At the ML model of a learned potential level, amorphous Mn45Si35Y20 oxynitride with 18% N shows a density of 3.81 g/cm³.
At the ML model of a learned potential level, non-crystalline Se-Si-Sb (13 at.% Si and 6 at.% Sb, balance Se) shows a density of 3.90 g/cm³.
At the ML model of a learned potential level, non-crystalline Al17.4Sc16.1Si8.9O36.9N20.7 shows a density of 3.30 g/cm³.
According to an ML model of a learned potential, non-crystalline Ge-Se-Te-Ga (25 at.% Se, 21 at.% Te and 15 at.% Ga, balance Ge) has a density of 4.98 g/cm³.
At the ML model of a learned potential level, non-crystalline silicon tantalum yttrium titanium oxide (Si0.48Ta0.29Y0.17Ti0.06O2.06) shows a density of 4.31 g/cm³.
According to an ML model of a learned potential, non-crystalline S-Ge-Sb (17 at.% Ge and 17 at.% Sb, balance S) has a density of 3.12 g/cm³.
According to an ML model of a learned potential, non-crystalline Si24.1Sc8.7Al4.9O49.9N12.5 has a density of 2.78 g/cm³.
At the ML model of a learned potential level, non-crystalline silicon lanthanum aluminum oxide (Si0.52La0.3Al0.18O1.76) shows a density of 3.70 g/cm³.